We used a machine-learned model to estimate what the named method would give for every value below; these are not calculations or measurements. Some random noise has been added.

The ML-HSE06 number for the pair stabilization energy (energy saved by combining two neutral defects into a neutral complex) of a defect pair in bulk 2H-MoS2 with C occupying one Mo site next to an extra Ta atom between lattice sites is about 5.2 eV.
Method: ML-r2SCAN; property: work of separation (relaxed separated slabs minus the joined interface, per unit area, with the impurity on its preferred side); structure: Bi(0001) on niobium monoxide-type NbO(110) with a sheet density of 5.5e14 B atoms per cm² trapped beneath the film (remark: not checked against measurements); value: 0.7 J/m².
We report the ML-r2SCAN segregation energy (negative when the best interface site is more stable than a site inside the semiconductor) for an extra F atom between lattice sites located at the Si(001)/YCu5 boundary (remark: an idealized interface) as about -2.1 eV.
With exchange and correlation described by ML-HSE06, the binding energy (drop in energy from two distant neutral defects to one neutral pair) for a defect pair in HfZrO4 (Pc) with a vacancy left by a missing Hf atom next to Re on the Hf sublattice is 2.54 eV.
We consider the N interstitial placed at the Zr5Si3 (Mn5Si3 type)-on-Ge(110) interface (remark: an idealized interface), for which the ML-r2SCAN segregation energy (energy change on moving the dopant from inside the semiconductor to its most stable interface site) is about -3.0 eV.
